ML estimates:

ML-HSE06 gives a nickel-on-vanadium substitution (Ni$_\text{V}$) in magnesium metavanadate (C2/m, no. 12) (remark: further charges may be stable) a (+1/0) charge transition level above the VBM of 1.3 eV. ML-r2SCAN+rVV10 with HSE06 band edges predicts that a hexagonal NbN(10-11) contact on cubic SrCl$_{2}$(111) (remark: this method failed a lab check) has a φ$_{Bn}$ of 1.5 eV. ML-r2SCAN gives Hf1 Na2 O6 Te1 (R-3, no. 148) (remark: without LO-TO splitting) a top zone-centre optical mode of 830 1/cm. ML-r2SCAN gives the H impurity in Cu at T = 700 K a grain boundary segregation free energy of -0.2 eV. ML-HSE06 + SOC gives the In$_{0.875}$Ga$_{0.125}$As$_{0.4375}$P$_{0.5625}$/Hg$_{0.125}$Cd$_{0.875}$S$_{0.0625}$Se$_{0.875}$Te$_{0.0625}$ heterojunction on InAs(001) (remark: this method failed a lab check) a CBO (Hg$_{0.125}$Cd$_{0.875}$S$_{0.0625}$Se$_{0.875}$Te$_{0.0625}$ − In$_{0.875}$Ga$_{0.125}$As$_{0.4375}$P$_{0.5625}$) of -0.1 eV. ML-r2SCAN+rVV10 gives the TiN(110)/monolayer WSe$_{2}$ contact an unrelaxed work of separation W$_{sep}$ of 1.0 J/m^2. ML-r2SCAN+rVV10 with HSE06 band edges predicts that a P-Ti$_{3}$AlC(100) contact on cubic GaP(100) (remark: this method failed a lab check) has a φ$_{Bn}$ of 1.3 eV. ML-r2SCAN+rVV10 with HSE06 band edges gives Sr-terminated SrHfO$_{3}$(101) with a Pb(111) overlayer a φ$_{Bn}$ of 2.8 eV. ML-r2SCAN+rVV10 gives C$_{24}$H$_{18}$N$_{4}$O$_{6}$PdTe$_{2}$ (P-1, no. 2) a m$_{e}$* of 6 m0. ML-r2SCAN predicts that Ba2 F3 I1 (P4/nmm, no. 129) has a static ε$_{r}$ of 9. ML-r2SCAN+rVV10 predicts that a neutral missing antimony atom (v$_\text{Sb}$) in aluminum antimonide (P6$_{3}$mc, no. 186) (Sb-rich) has a formation energy E$_{f}$ of 4.0 eV. ML-r2SCAN gives ordered MgTe$_{0.6}$Se$_{0.4}$(111) (I-4m2, no. 119) an ionization energy of 5.9 eV. ML-r2SCAN gives Ce1 Cu1 Si2(0001) (P-3m1, no. 164) a surface energy of 1.3 J/m^2. ML-r2SCAN gives high boracite (Mg$_{3}$B$_{7}$O$_{13}$Cl) a formation energy per atom of -2.7 eV/atom. ML-HSE06 predicts that zircon-type samarium chromate(V) has a formation energy per atom of -2.6 eV/atom. an ML model of a dielectric-dependent hybrid + SOC predicts that the BaGe$_{0.5}$Ti$_{0.5}$O$_{3}$/PbHfO$_{3}$ heterojunction on Ba$_{0.5}$Pb$_{0.5}$SnO$_{3}$(001) (remark: this method failed a lab check) has a CBO (PbHfO$_{3}$ − BaTi$_{0.5}$Ge$_{0.5}$O$_{3}$) of 0.2 eV.